According to ML-r2SCANh, BaSrLa2Zr2Sc2O12 in P-1, #2 has an optical permittivity ε_opt of 4.28.